Machine-learning estimates, not calculations

Crystal; Functional; Remark; Work of separation [J m⁻²]
cubic MgAu(111) with a rhombohedral LaCuO3(01-12) overlayer; ML-predicted r2SCAN+rVV10; -; 4.61
hexagonal FeSn(10-10) with a cubic LuIr2(111) overlayer; ML-predicted r2SCAN+rVV10; -; 3.33
W(100) (Im-3m) with a cubic CoSi(110) overlayer; ML-predicted r2SCAN+rVV10; -; 5
Im-3m Ta(110) on I4mm Pb2ZrTiO6(110) [perovskite (100)]; ML-predicted r2SCAN+rVV10; this method failed a lab check: work of separation; 2.31